Estimated by a model fitted to DFT

formula & space group & system & theory & remark & result \\
\hline
4H-silicon carbide & - & boron atom occupying a carbon lattice site next to a tellurium atom occupying a carbon lattice site & surrogate HSE06 hybrid DFT & shallow levels aren't counted & transition level above valence band (+2/+1) 0.04 eV \\
α-tin monoxide & P4/nmm & barium atom occupying a tin lattice site next to an indium atom occupying a tin lattice site & surrogate HSE06 hybrid DFT & shallow levels aren't counted & transition level above valence band (0/-1) 0.12 eV \\
C54 titanium disilicide & Fddd & V$_\text{Si}$-mediated Mo$_\text{Si}$ diffusion & surrogate r2SCAN meta-GGA & - & migration barrier 1.75 eV \\
monoclinic gallium oxide & - & sodium atom occupying a gallium lattice site next to an oxygen self-interstitial & ML-HSE06 hybrid DFT & - & binding energy (positive if they attract) (Na_Ga(+1) + O_i(+1) → Na_Ga–O_i(+2)) 1.57 eV \\
InGaZnO4 & P2/m & Na on Zn's site next to W on Zn's site, an ordered alloy & ML-predicted HSE06 hybrid DFT & - & binding energy (positive if they attract) (Na_Zn(-1) + W_Zn(+3) → Na_Zn–W_Zn(+2)) 1.11 eV \\
theta-alumina & - & molybdenum atom occupying an aluminum lattice site next to a scandium atom occupying an aluminum lattice site & ML-estimated HSE06 hybrid DFT & shallow levels aren't counted & transition level below conduction band (0/-1) 0.98 eV \\
silicon & - & interstitial carbon next to interstitial copper & ML-estimated HSE06 hybrid DFT & - & binding energy (positive if they attract) (C_i(0) + Cu_i(+1) → C_i–Cu_i(+1)) 0.81 eV \\
monoclinic hafnium oxide & P2$_{1}$/c & barium atom occupying a hafnium lattice site next to interstitial nitrogen & estimated HSE06 hybrid DFT & shallow levels aren't counted & transition level above valence band (0/-1) 2.4 eV \\